B14C6Ca3N8 (0001) [P-3, trigonal] by ML-r2SCAN -> ionisation energy 2.79 eV
calcium nickel bismuth arsenide (Ca2Ni4BiAs3) [P-4m2, tetragonal] by ML-r2SCAN -> Drude plasma energy ħΩ_p 3.91 eV
nickel thallium boride (Ni3Tl2B2) [Cmmm, orthorhombic] by ML-r2SCAN -> heat of formation -0.06 eV per atom
Ge2S3Sn (201) [Pnma, orthorhombic] by ML-r2SCAN+rVV10 -> surface energy per unit area 0.37 J/m²
K10O30Pu5Rb6Tl9 [Imm2, orthorhombic] by ML-r2SCAN -> predicted electronic band gap 0.84 eV
Ba3O4 [I4mm, tetragonal] by ML-r2SCAN -> electronic contribution to the dielectric constant 3.80
intermetallic Sc3Cu2Co4 [I41/amd, tetragonal] by ML-r2SCAN, quasi-harmonic to first order -> direction-averaged linear expansion coefficient α_L(300 K) computed with the r2SCAN functional 11.9 10⁻⁶/K
C4H8ClN3O [Pc, monoclinic] by ML-r2SCAN+rVV10 -> K_0 16.2 GPa
amorphous Si65Sr20B15 oxynitride with 59% N by ML-r2SCAN+rVV10 (remark: a learned potential made the glass) -> Young modulus 112 GPa
silver fluoride (Ag3F) [P63/mcm, hexagonal] by ML-r2SCAN+D3 -> heat of formation -0.52 eV per atom
amorphous Ge12Si5Te34Se49 by ML-r2SCAN+D3 (remark: a learned potential made the glass) -> energy of formation per atom -0.07 eV per atom
Fe3Be on amorphous ZrO2 by ML-r2SCAN (remark: a learned potential made the glass) -> unrelaxed interfacial separation energy per unit area 2.73 J/m²